formula  symmetry  method  permittivity at 633 nm (ε2)
Sc<sub>2</sub>Co<sub>3</sub>Si<sub>7</sub>Ni<sub>9</sub>  I-4, no. 82  ML-r2SCAN  18.7
Ca4Ag3Pd2  P-3m1  ML-r2SCAN  8.1
Mg<sub>3</sub>HfY<sub>2</sub>N<sub>6</sub>  C2/m, no. 12  ML-r2SCAN  1.6
ZnInPd<sub>3</sub>Ca  C2/c, no. 15  ML-r2SCAN  12.2
BiEr<sub>24</sub>As<sub>2</sub>  P4/nbm, no. 125  ML-r2SCAN  17.6
HfRuIn2  I4/mmm  ML-r2SCAN  28.7
In<sub>3</sub>Cu<sub>2</sub>Mn<sub>2</sub>  Pnma, no. 62  ML-r2SCAN  23.9
InMgCu  P-62m  ML-r2SCAN  26.6
BiAu<sub>3</sub>Ca<sub>4</sub>  I4/mmm, no. 139  ML-r2SCAN  15.5
In<sub>3</sub>CuRu  I4mm, no. 107  ML-r2SCAN  16.7
Co<sub>2</sub>CaSe  R-3m, no. 166  ML-r2SCAN  12.1
La<sub>5</sub>ZnSb<sub>2</sub>PtAu<sub>3</sub>  R-3m, no. 166  ML-r2SCAN  14.1